(011)-oriented Sc$_3$SiS$_2$ surface (space group Immm, no. 71) | ML-r²SCAN | surface energy 1.19 J/m2
LiMgY(AlO3)2 (space group R-3) | ML-HSE | predicted band gap 6.46 eV
($\bar{1}$11)-oriented Ga$_2$Ge$_4$O$_{11}$ surface (space group P$\bar{1}$, no. 2), from the bulk band edges | ML-r²SCAN | ionization energy 8.12 eV
Y3Ir (space group P4/mmm), (100) surface | an ML model of the study of adsorption in HSE06+D4 (starting from r2SCAN's structures) | adsorption energy of O by HSE06+D4 -3.61 eV
C14H11N2O11Er (space group P-1) | ML-r2SCAN+rVV10 | shear modulus 12.5 GPa
HfO$_2$(101) (P4$_2$/nmc)/SrGd$_2$O$_4$(100) (Pnma) heterostructure | ML-r2SCAN+rVV10 with HSE06 band edges (remark: 4f levels left out) | valence offset (film less substrate) -1.46 eV
intermetallic Ti2Ni2AlBi (space group I-42d, no. 122), sulfur at the bismuth position | ML-HSE (remark: further charges may be stable) | transition level above valence band (+1/0) 0.58 eV
Ca(S$_2$)Br (space group C2/m, no. 12) | ML-r²SCAN | formation energy -1.39 eV/atom
Ni(111) on a TiC(110) substrate | ML-r2SCAN+rVV10 (remark: this method failed a lab check) | work of separation 4.81 J/m²
amorphous hafnium silicon niobium oxide (Si/(Hf+Si+Nb) = 0.19, Nb/(Hf+Si+Nb) = 0.12) | ML-r²SCAN (remark: a learned potential made the glass) | static dielectric constant 15.5
La$_4$H$_5$(NH)(NH$_2$) (space group Cm, no. 8) | ML-r²SCAN | electronic permittivity by r2SCAN 6.35
Nb3BN (space group R-3) | ML-GGA-PBEsol | phonon-limited resistivity at 300 K 37.2 μΩ cm
(101)-oriented Cs$_3$In$_2$Br$_7$ surface (space group I4/mmm, no. 139) | ML-r²SCAN | surface energy 0.07 J/m2
InTe (indium monotelluride) (space group C2/m, no. 12), (201) surface plane | ML-r2SCAN+rVV10 | surface energy 0.33 J/m2
(011)-oriented Na$_6$Ca$_4$(O$_2$)(SO$_4$)$_6$ surface (space group P1, no. 1), from the bulk band edges | ML-HSE | ionization energy 7.59 eV
InSbF$_6$ (space group R$\bar{3}$, no. 148) | ML-r2SCAN+rVV10 | predicted band gap 3.35 eV
Rb$_4$Cd$_2$Te$_2$P$_2$O$_7$ (space group P4/mmm, no. 123) | ML-r²SCAN (remark: without LO-TO splitting) | highest zone-center phonon frequency 1135 cm-1
amorphous zirconium lanthanum oxide (La/(Zr+La) = 0.45) | ML-r2SCAN+rVV10 (remark: a learned potential made the glass) | density 5.84 g/cm³
Mg$_2$Ge(110) (Fm$\bar{3}$m) on LaCuOSe(100) (P4/nmm) | ML-r2SCAN+rVV10 (remark: this method failed a lab check) | work of separation 1.02 J/m²
Sr$_2$Ca$_2$GeTe$_2$ (space group Fdd2, no. 43), T = 300 K | ML-r²SCAN | isotopically pure lattice thermal conductivity 1.35 W/(m K)
Ti$_4$P$_3$ on a Si(001) substrate | ML-r²SCAN | interface energy 1.34 J/m²
a-Ge–Te–S (7 at.% Ge, 90 at.% Te and 3 at.% S) | ML-r2SCAN with HSE06's shift (remark: a learned potential made the glass; this method failed a lab check) | predicted Tauc gap 0.51 eV
Ag$_3$PTe$_4$ (space group Pmn2$_1$, no. 31) | ML-HSE | predicted band gap 0.76 eV
TlCuThSe3 (space group Cmcm) | ML-r2SCAN and r2SCAN+rVV10 | static dielectric constant 18.7